YAl intermetallic (Cmcm), Al interstitial migration, path: the easiest by ML-r2SCAN on a learned potential's paths → E_mig 0.84 eV
Li2Ti2Sb2O (I4/mmm), O migration by the vacancy mechanism, path: the easiest by ML-r2SCAN on a learned potential's paths → E_mig 2.11 eV
Tm6TeO12 (R-3), Tm migration by the vacancy mechanism, charge: 3, path: the easiest by ML-HSE06 on a learned potential's paths → E_mig 2.79 eV
Sn3Bi2P6 (R-3m), P migration by the interstitial mechanism, path: the easiest by ML-r2SCAN+rVV10 on a learned potential's paths → E_mig 0.82 eV
Ti2Nb2VB6 (titanium niobium vanadium boride) (Cmmm), vanadium vacancy migration, path: the easiest by ML-r2SCAN on a learned potential's paths → E_mig 3.95 eV
Mn2Sr2OSe2H2 (I4/mmm), Sr interstitial migration, ion charge: 2, path: the easiest by ML-HSE06 on a learned potential's paths → E_mig 0.81 eV
Al3O5H (P1), H interstitial migration, ion charge: 3, path: the easiest by ML-HSE06 on a learned potential's paths → E_mig 0.42 eV
Cs2TiTe3 (cesium titanium telluride) (Cm), Te vacancy migration, path: the easiest by ML-r2SCAN on a learned potential's paths → E_mig 0.63 eV
TiPb7O16 (titanium lead oxide) (Immm), O vacancy migration, ion charge: -2, path: the easiest by ML-HSE06 on a learned potential's paths → E_mig 0.83 eV
ordered ZnS0.125Se0.875 (F-43m), Zn interstitial migration, ion charge: 2, path: the easiest by ML-r2SCAN on a learned potential's paths → E_mig 0.64 eV
CaMnO2 (calcium manganese oxide) (P4/mmm), Ca vacancy migration, ion charge: 2, path: the easiest by ML-HSE06 on a learned potential's paths → E_mig 1.14 eV
MgAgSeBr (Pmma), Ag vacancy migration, ion charge: 1, path: the easiest by ML-r2SCAN+rVV10 on a learned potential's paths → E_mig 0.23 eV
Mg2TiO3 (magnesium titanium oxide) (R-3m), Mg vacancy migration, ion charge: 2, path: the easiest by ML-r2SCAN on a learned potential's paths → E_mig 1.51 eV
Ca3MoN (calcium molybdenum nitride) (Pm-3m), N interstitial migration, path: the easiest by ML-r2SCAN on a learned potential's paths → E_mig 0.96 eV
ScSi2 (Cmcm), Si migration by the interstitial mechanism, path: the easiest by ML-r2SCAN on a learned potential's paths → E_mig 0.40 eV
NbAl3Mg3Ge2O14 (P321), Mg interstitial migration, ion charge: 2, path: the easiest by ML-r2SCAN on a learned potential's paths → E_mig 0.94 eV
In3Al2 (P4132), In migration by the interstitial mechanism, path: the easiest by ML-r2SCAN on a learned potential's paths → E_mig 0.09 eV
MnHf3Se6 (manganese hafnium selenide) (R-3), Se vacancy migration, path: the easiest by ML-r2SCAN on a learned potential's paths → E_mig 1.67 eV
VAs (vanadium arsenide) (Imm2), As interstitial migration, path: the easiest by ML-r2SCAN on a learned potential's paths → E_mig 0.50 eV
Al2GeSiTe2 (P-3m1), Al interstitial migration, ion charge: 1, path: the easiest by ML-r2SCAN on a learned potential's paths → E_mig 0.62 eV
orthorhombic Nb2BaO6 (C2221), Ba vacancy migration, ion charge: 2, path: the easiest by ML-HSE06 on a learned potential's paths → E_mig 1.95 eV
SnSe (Fm-3m), Se migration by the vacancy mechanism, charge: -2, path: the easiest by ML-r2SCAN+rVV10 on a learned potential's paths → E_mig 1.09 eV
GdAlO3 (Ia-3), O migration by the vacancy mechanism, charge: -2, path: the easiest by ML-r2SCAN on a learned potential's paths → E_mig 0.54 eV
In4(C4H10S)F12·H2O (P1), F interstitial migration, ion charge: -1, path: the easiest by ML-r2SCAN on a learned potential's paths → E_mig 0.46 eV
FeMoSe4 (iron molybdenum selenide) (P-6m2), Se interstitial migration, path: the easiest by ML-HSE06 on a learned potential's paths → E_mig 0.42 eV
Fe5Te8 (iron telluride) (I-43m), Te vacancy migration, path: the easiest by ML-r2SCAN on a learned potential's paths → E_mig 0.74 eV
chalcopyrite AlLiTe2, Li interstitial migration, ion charge: 1, path: the easiest by ML-r2SCAN+rVV10 on a learned potential's paths → E_mig 0.31 eV
ZnRh2Al3 intermetallic (P4/mmm), Zn vacancy migration, path: the easiest by ML-r2SCAN on a learned potential's paths → E_mig 0.86 eV
In2AgPS2 (I-4m2), Ag interstitial migration, ion charge: 2, path: the easiest by ML-HSE06 on a learned potential's paths → E_mig 0.18 eV
Sr2Cu3Ga4Ge (strontium copper gallium germanide) (P-4m2), Ga vacancy migration, path: the easiest by ML-r2SCAN on a learned potential's paths → E_mig 0.82 eV
SrI2 (strontium iodide) (Fm-3m), I vacancy migration, ion charge: -1, path: the easiest by ML-r2SCAN on a learned potential's paths → E_mig 0.49 eV
TaBeB (tantalum beryllium boride) (P-6m2), Be interstitial migration, path: the easiest by ML-r2SCAN on a learned potential's paths → E_mig 0.92 eV